Neural-network predictions for materials that may not exist:

Calculations on amorphous Co48Li30P22 oxide with ML-r2SCAN+rVV10 (remark: a learned potential made the glass) yield a Young's modulus of elasticity of 74 GPa. With ML-r2SCAN+rVV10, we obtain for amorphous germanium zinc barium oxide (Zn/(Ge+Zn+Ba) = 0.23, Ba/(Ge+Zn+Ba) = 0.1) (remark: a learned potential made the glass) a Young's modulus of elasticity of 61 GPa. With ML-r2SCAN+rVV10, we obtain for amorphous Ge18Si12Sb11Te59 (remark: a learned potential made the glass) a Young's modulus of elasticity of 20.8 GPa. Calculations on amorphous Se-Sb-Ge (20 at.% Sb and 4 at.% Ge, balance Se) with ML-r2SCAN+rVV10 (remark: a learned potential made the glass) yield a Young's modulus of elasticity of 16.6 GPa. With ML-DFT-r2SCAN, we obtain for Fe-In glass (26 at.% In, balance Fe) (remark: a learned potential made the glass; the modulus is about 15% above a fully relaxed glass's) a Young's modulus of elasticity of 94 GPa. Calculations on Ga-Y-Si glass (6 at.% Y and 5 at.% Si, balance Ga) with ML-r2SCAN+rVV10 (remark: a learned potential made the glass) yield a Young's modulus of elasticity of 68 GPa. Calculations on amorphous Ge47Sb10Se23S20 with ML-r2SCAN+rVV10 (remark: a learned potential made the glass) yield a Young's modulus of elasticity of 35.9 GPa. With ML-r2SCAN+rVV10, we obtain for amorphous Mg34S42Se24 (remark: a learned potential made the glass) a Young's modulus of elasticity of 38.2 GPa. Calculations on amorphous S-Te-Ge-Ag (37 at.% Te, 15 at.% Ge and 10 at.% Ag, balance S) with ML-r2SCAN+rVV10 (remark: a learned potential made the glass) yield a Young's modulus of elasticity of 24.0 GPa. Calculations on amorphous Nb61Ge19Zr11Ni9 oxide with ML-r2SCAN+rVV10 (remark: a learned potential made the glass) yield a Young's modulus of elasticity of 73 GPa. Calculations on amorphous Mo60Zr40 oxide with ML-r2SCAN+rVV10 (remark: a learned potential made the glass) yield a Young's modulus of elasticity of 62 GPa. With ML-r2SCAN+rVV10, we obtain for amorphous Mg79Y21 oxide (remark: a learned potential made the glass) a Young's modulus of elasticity of 119 GPa. Calculations on amorphous Hf75B25 oxide with ML-r2SCAN+rVV10 (remark: a learned potential made the glass) yield a Young's modulus of elasticity of 131 GPa. Calculations on amorphous Ni75Zr12Fe13 with ML-DFT-r2SCAN (remark: a learned potential made the glass; the modulus is about 15% above a fully relaxed glass's) yield a Young's modulus of elasticity of 126 GPa. Calculations on amorphous magnesium silicon titanium oxide (Si/(Mg+Si+Ti) = 0.22, Ti/(Mg+Si+Ti) = 0.14) with ML-r2SCAN+rVV10 (remark: a learned potential made the glass) yield a Young's modulus of elasticity of 114 GPa. Calculations on amorphous hafnium zirconium yttrium oxide (Zr/(Hf+Zr+Y) = 0.41, Y/(Hf+Zr+Y) = 0.11) with ML-r2SCAN+rVV10 (remark: a learned potential made the glass) yield a Young's modulus of elasticity of 141 GPa. With ML-DFT-r2SCAN, we obtain for W-Y glass (15 at.% Y, balance W) (remark: a learned potential made the glass; the modulus is about 15% above a fully relaxed glass's) a Young's modulus of elasticity of 146 GPa. Calculations on amorphous Ge35Sb2Te56S7 with ML-r2SCAN+rVV10 (remark: a learned potential made the glass) yield a Young's modulus of elasticity of 23.3 GPa. Calculations on amorphous lanthanum yttrium zirconium tantalum oxide (Y/(La+Y+Zr+Ta) = 0.18, Zr/(La+Y+Zr+Ta) = 0.16, Ta/(La+Y+Zr+Ta) = 0.08) with ML-r2SCAN+rVV10 (remark: a learned potential made the glass) yield a Young's modulus of elasticity of 93 GPa. With ML-r2SCAN+rVV10, we obtain for amorphous aluminum sodium titanium oxide (Na/(Al+Na+Ti) = 0.26, Ti/(Al+Na+Ti) = 0.2) (remark: a learned potential made the glass) a Young's modulus of elasticity of 94 GPa. Calculations on amorphous aluminum silicon strontium oxide (Si/(Al+Si+Sr) = 0.34, Sr/(Al+Si+Sr) = 0.25) with ML-r2SCAN+rVV10 (remark: a learned potential made the glass) yield a Young's modulus of elasticity of 77 GPa. Calculations on amorphous BSiON (20.5 at.% B, 19.7 at.% Si, 38.8 at.% O and 20.9 at.% N) with ML-r2SCAN+rVV10 (remark: a learned potential made the glass) yield a Young's modulus of elasticity of 80 GPa. With ML-r2SCAN+rVV10, we obtain for amorphous zinc indium silicon oxide (In/(Zn+In+Si) = 0.43, Si/(Zn+In+Si) = 0.14) (remark: a learned potential made the glass) a Young's modulus of elasticity of 96 GPa. Calculations on amorphous SiTaON (28 at.% Si, 10.9 at.% Ta, 16.5 at.% O and 44.6 at.% N) with ML-r2SCAN+rVV10 (remark: a learned potential made the glass) yield a Young's modulus of elasticity of 174 GPa. With ML-r2SCAN+rVV10, we obtain for amorphous Se-Te-As-Si (14 at.% Te, 5 at.% As and 4 at.% Si, balance Se) (remark: a learned potential made the glass) a Young's modulus of elasticity of 13.4 GPa. With ML-r2SCAN+rVV10, we obtain for amorphous Te-Se-Ba (38 at.% Se and 19 at.% Ba, balance Te) (remark: a learned potential made the glass) a Young's modulus of elasticity of 21.7 GPa. Calculations on Al-Mo-B glass (22 at.% Mo and 14 at.% B, balance Al) with ML-DFT-r2SCAN (remark: a learned potential made the glass; the modulus is about 15% above a fully relaxed glass's) yield a Young's modulus of elasticity of 145 GPa. With ML-DFT-r2SCAN, we obtain for amorphous Fe54Co18B28 (remark: a learned potential made the glass; the modulus is about 15% above a fully relaxed glass's) a Young's modulus of elasticity of 197 GPa. Calculations on amorphous Y87Al13 oxide with ML-r2SCAN+rVV10 (remark: a learned potential made the glass) yield a Young's modulus of elasticity of 114 GPa. Calculations on amorphous zinc silicon tin oxide (Si/(Zn+Si+Sn) = 0.31, Sn/(Zn+Si+Sn) = 0.24) with ML-r2SCAN+rVV10 (remark: a learned potential made the glass) yield a Young's modulus of elasticity of 92 GPa. With ML-DFT-r2SCAN, we obtain for Fe-Si-Ge-B glass (21 at.% Si, 6 at.% Ge and 6 at.% B, balance Fe) (remark: a learned potential made the glass; the modulus is about 15% above a fully relaxed glass's) a Young's modulus of elasticity of 155 GPa. Calculations on amorphous BC₃ (2.901 g/cc) with ML-r2SCAN+rVV10 (remark: a learned potential made the glass) yield a Young's modulus of elasticity of 563 GPa.